Estimates, from a fitted model

Figure 3. Structure of Nb3Al2FeN, whose ML-estimated room-temperature resistivity is 37.4 μΩ cm.